At the ML-r2SCAN level, cubic spinel AgIn5S8 (F-43m, #216) shows an electron polaron mass of 0.124 m_e.